MoSe<sub>2</sub> (0001) (P6<sub>3</sub>/mmc) covered by BiOI (001) (P4/nmm), lattice match 2; ML-r²SCAN+rVV10 (remark: this method failed a lab check); ideal work of separation 0.26 J m⁻²
Bi<sub>2</sub>Sn<sub>2</sub>O<sub>7</sub> (110) (Fd-3m) covered by HfO<sub>2</sub> (110) (Fm-3m); ML-r²SCAN+rVV10 (remark: this method failed a lab check); ideal work of separation 1.74 J m⁻²
SrGd<sub>2</sub>O<sub>4</sub> (001) (Pnma) covered by ZrTe<sub>3</sub> (001) (P2<sub>1</sub>/m); ML-r²SCAN+rVV10 (remark: this method failed a lab check); ideal work of separation 0.45 J m⁻²
BeS (110) (F-43m) covered by Bi<sub>2</sub>Te<sub>3</sub> (0001) (R-3m); ML-r²SCAN+rVV10 (remark: this method failed a lab check); ideal work of separation 0.19 J m⁻²
LiPd (10-10) (P-6m2) covered by LiBr (110) (Fm-3m); ML-r²SCAN+rVV10 (remark: this method failed a lab check); ideal work of separation 0.87 J m⁻²
K<sub>2</sub>PdCl<sub>6</sub> (100) (Fm-3m) covered by Na<sub>2</sub>O (110) (Fm-3m); ML-r²SCAN+rVV10 (remark: this method failed a lab check); ideal work of separation 0.40 J m⁻²
InP (100) (F-43m) covered by Li<sub>2</sub>S (110) (Fm-3m); ML-r²SCAN+rVV10 (remark: this method failed a lab check); ideal work of separation 0.74 J m⁻²
CaAgP (10-10) (P-62m) covered by Bi (0001) (R-3m); ML-r²SCAN+rVV10 (remark: this method failed a lab check); ideal work of separation 0.86 J m⁻²
TiC (100) (Fm-3m) covered by TaC (100) (Fm-3m); ML-r²SCAN+rVV10 (remark: this method failed a lab check); ideal work of separation 3.43 J m⁻²
IrP<sub>3</sub> (100) (Im-3) covered by ScGe (010) (Cmcm); ML-r²SCAN+rVV10 (remark: this method failed a lab check); ideal work of separation 2.34 J m⁻²
CaCl<sub>2</sub> (100) (Pnnm) covered by MoO<sub>2</sub> (010) (P2<sub>1</sub>/c); ML-r²SCAN+rVV10 (remark: this method failed a lab check); ideal work of separation 0.94 J m⁻²
YbHg (110) (Pm-3m) covered by Co<sub>2</sub>AlSi<sub>2</sub> (0001) (P-3m1); ML-r²SCAN+rVV10 (remark: this method failed a lab check); ideal work of separation 2.32 J m⁻²
Li<sub>2</sub>Te (111) (Fm-3m) covered by Hf (0001) (P6<sub>3</sub>/mmc); ML-r²SCAN+rVV10 (remark: this method failed a lab check); ideal work of separation 0.87 J m⁻²
YVO<sub>4</sub> (100) (I4<sub>1</sub>/amd) covered by AgGaTe<sub>2</sub> (110) (I-42d); ML-r²SCAN+rVV10 (remark: this method failed a lab check); ideal work of separation 0.48 J m⁻²
Nb<sub>5</sub>N<sub>6</sub> (10-10) (P6<sub>3</sub>/mcm) covered by Cs (110) (Im-3m); ML-r²SCAN+rVV10 (remark: this method failed a lab check); ideal work of separation 1.21 J m⁻²
Al<sub>2</sub>O<sub>3</sub> (0001) (R-3c) covered by BN (0001) (P6<sub>3</sub>/mmc); ML-r²SCAN+rVV10 (remark: this method failed a lab check); ideal work of separation 0.51 J m⁻²
TiIr<sub>3</sub> (100) (Pm-3m) covered by ScAl<sub>3</sub>C<sub>3</sub> (0001) (P6<sub>3</sub>/mmc); ML-r²SCAN+rVV10 (remark: this method failed a lab check); ideal work of separation 3.36 J m⁻²
GeSe (100) (Pnma) covered by La<sub>2</sub>Pd<sub>2</sub>O<sub>5</sub> (110) (P4<sub>2</sub>/m); ML-r²SCAN+rVV10 (remark: this method failed a lab check); ideal work of separation 1.08 J m⁻²
PdHg (110) (P4/mmm) covered by Mo (111) (Im-3m); ML-r²SCAN+rVV10 (remark: this method failed a lab check); ideal work of separation 3.02 J m⁻²
R-3m Bi(0001) on Pnma MgB4(100); ML-r²SCAN+rVV10 (remark: this method failed a lab check); ideal work of separation 0.61 J m⁻²
MgPSe<sub>3</sub> (0001) (R-3) covered by KF (100) (Fm-3m); ML-r²SCAN+rVV10 (remark: this method failed a lab check); ideal work of separation 0.20 J m⁻²
Ca<sub>2</sub>ZnN<sub>2</sub> (001) (I4/mmm) covered by TiAl (101) (P4/mmm); ML-r²SCAN+rVV10 (remark: this method failed a lab check); ideal work of separation 1.74 J m⁻²
Fm-3m VN(100) on Cmcm Ta3N5(001); ML-r²SCAN+rVV10 (remark: this method failed a lab check); ideal work of separation 1.80 J m⁻²
Bi<sub>2</sub>GeTe<sub>4</sub> (0001) (R-3m) covered by Nb (100) (Im-3m); ML-r²SCAN+rVV10 (remark: this method failed a lab check); ideal work of separation 2.50 J m⁻²